These calculated values have been blurred a little, so none is exact.

For Cu_i at the Ge/Si(110) heterointerface (1.59×10¹⁴ cm⁻²) (remark: another sort of site lies lower), approximate DFT-r2SCAN gives the segregation energy relative to bulk germanium as about -0.5 eV.
The value we adopt for the approximate DFT-HSE06 interstitial site energy in the bulk-like region of Si, referenced to the main interfacial site of H_i at the GaP/Si(001) heterointerface (1.69×10¹⁴ cm⁻²) is about 0.04 eV.
Approximate DFT-HSE06 | Se migration by the vacancy mechanism in SiC (F-43m, 3C, on Si's site, paired with a vacancy of Si, charge 0, unpaired electrons: 2) (remark: In r2SCAN the search met a form with two or more host atoms on other elements' sites, 1.6 eV under the path's top) | highest solute-jump saddle-point energy E$_{sp}$ | 0.62 eV
The E$_{c}$(KTaO$_{3}$) - E$_{c}$(PbZrO$_{3}$) obtained with approximate dielectric-dependent hybrid + SOC for the PbZrO$_{3}$/KTaO$_{3}$ heterojunction on La$_{0.5}$Bi$_{0.5}$Sc$_{0.75}$In$_{0.25}$O$_{3}$(001) (remark: this method failed a lab check: barrier for electrons) is -0.54 eV.
The value we adopt for the approximate r2SCAN with HSE06 band edges p-type barrier height of largely disordered LaTi on amorphous ZrO2 with 7 O/nm² between them (remark: a learned potential made the glass; doubtful) is about 4.83 eV.
This section concerns 1L-CdBr$_{2}$/1L-HfS$_{2}$, whose E$_{c}$(CdBr$_{2}$) - E$_{c}$(HfS$_{2}$) in approximate r2SCAN+rVV10 with HSE06 band edges is 1.22 eV.
Checked the approximate r2SCAN+rVV10 with HSE06 band edges p-type barrier height for the 1T-TaSe$_{2}$/1L-α-In$_{2}$Se$_{3}$ (tetrahedral In down) contact (remark: this method failed a lab check: a barrier's change between two contacts, against spectra) and got 0.89 eV.
Checked the approximate DFT-r2SCAN single-vacancy formation energy for Cr migration by the vacancy mechanism in Ti (P63/mmc, hcp, on Ti's site, paired with a vacancy of Ti) and got 1.84 eV.
Question: For Mn_Ga or Mn_In at the In$_{0.5}$Ga$_{0.5}$P/GaAs(001) interface (1.56×10¹⁴ cm⁻²), what is the energy difference ΔE when replacing Ga in the fourth GaAs atomic layer, measured from the main interface site in approximate DFT-r2SCAN? Answer: 0.12 eV.
The approximate DFT-r2SCAN functional places the metastable (3+/2+) defect level above the top of the valence band for the (As$_{\mathrm{N}}$ + V$_{\mathrm{N}}$) complex in hexagonal gallium nitride at about 0.19 eV.
Checked the approximate r2SCAN with HSE06 band edges n-type barrier height for ZrNi$_{2}$Si$_{2}$/CdSe(0001) (remark: this method failed its lab check) and got about -0.18 eV.
Within the approximate DFT-HSE06 approximation, the (+/0) defect level below the bottom of the conduction band for V$_{\mathrm{Hf}}$ in monoclinic hafnium oxide (P2$_{1}$/c) (remark: v_Hf(+1) can rearrange into a lower defect; the host may rearrange around v_Hf(+1); a lower state of v_Hf(+1) may be missing; the host may rearrange around v_Hf(0)) takes the value 4.9 eV.
Note on Sn migration by the interstitial mechanism in Sc2O3 (Ia-3, bixbyite, charge 0): 3D migration energy barrier E$_{m}$ with approximate DFT-HSE06 is 2.16 eV.
Checked the approximate HSE06 (Ansatz, unrelaxed) change in electron Schottky barrier height for the Ge-site P impurity in the amorphous overlayer of Ti$_{0.50}$(Si,Ge)0.50/Si$_{0.5}$Ge$_{0.5}$ contact sample #4 (site #3, neighbors Ti ×4, Ge ×2, Si ×1) and got 0.06 eV.
For N in place of P at the interface of In0.5Al0.5P on In0.5Ga0.5P(001) (1.55×10¹⁴ per cm²), the energy of partitioning from In$_{0.5}$Ga$_{0.5}$P into In$_{0.5}$Al$_{0.5}$P at the approximate DFT-r2SCAN level of theory is -0.56 eV.
According to approximate DFT-r2SCAN, the segregation energy relative to bulk silicon for Br as an interstitial at the interface of Si0.75Ge0.25 on Si(001) (0.84×10¹⁴ per cm²) (remark: the alloy is an ordered stand-in) equals -0.07 eV.
